Machine-learning estimates for real and hypothetical materials.

BaCa3Mg4Sb4H4 (P-1) | ML-r2SCAN | mh 0.56 m0